Compound  Symmetry  Case  Method  Remark  Result
Pb(111) on SrMoO4(112) (scheelite structure)  -  -  ML-r²SCAN+rVV10 with HSE06 band edges  -  n-type SBH 0.96 eV
amorphous Mg0.7Al0.3O0.84N0.21 on 4H-SiC  -  -  ML-r²SCAN with hybrid band edges  a learned potential made the glass; this method failed a lab check  conduction band discontinuity (Mg0.7Al0.3O0.84N0.21 relative to 4H-SiC) -0.24 eV
I-42d ZnCN2(100) on Fm-3m PbSe(110)  -  -  ML-r²SCAN+rVV10  this method failed a lab check  interfacial work of separation 0.55 J/m²
ordered Cs1.5Na0.5ReN3  Cm, No. 8  -  ML-r2SCAN meta-GGA  -  ε∞ (r2SCAN) 4.29
Ca2PbZrO6  P-1, No. 2  evaluated at temperature T = 300 K  ML-r2SCAN meta-GGA  -  lattice thermal conductivity without isotope scattering 3.7 W/(m·K)
RaSeO4  P21/c, No. 14  (010) face, from the bulk band edges  ML-HSE06 hybrid DFT  -  ionisation energy 8.42 eV
Ca3MoO6  R-3, No. 148  -  ML-PBE0  without LO-TO splitting  highest optical phonon frequency at Γ 793 1/cm
Sr4Mg3Zn5N8  P3m1  neutral N vacancy, N-rich  ML-r2SCAN meta-GGA  -  formation energy 1.78 eV
amorphous indium gallium hafnium oxide (Ga/(In+Ga+Hf) = 0.34, Hf/(In+Ga+Hf) = 0.18)  -  -  ML-r2SCAN meta-GGA  a learned potential made the glass  static k value 15.4
amorphous Sb86Ge14 oxide  -  -  ML-r²SCAN+rVV10  a learned potential made the glass  formation energy relative to the pure elements -1.44 eV per atom
SnRu5Cu2  P1, No. 1  -  ML-r2SCAN meta-GGA  -  estimated energy gap 0.00 eV
In0.75Al0.0625Ga0.1875As/Cd0.0625Mg0.9375S0.6875Se0.3125 grown on InP(001)  -  -  ML-HSE06 + SOC  this method failed a lab check  conduction-band offset (Cd0.0625Mg0.9375S0.6875Se0.3125 minus In0.75Al0.0625Ga0.1875As) 1.08 eV